| Compound | Functional | Remark | Φ$_{Bn}$ [eV] |
|---|---|---|---|
| Pd (100)/monolayer α-In$_{2}$Se$_{3}$ (tetrahedral In down) junction | ML-r2SCAN+rVV10 with HSE06 band edges | this method failed a lab check | 0.42 |
| Nb$_{2}$B$_{3}$ (010)/BiOCl (001) contact | ML-r2SCAN+rVV10 with HSE06 band edges | this method failed a lab check | -0.29 |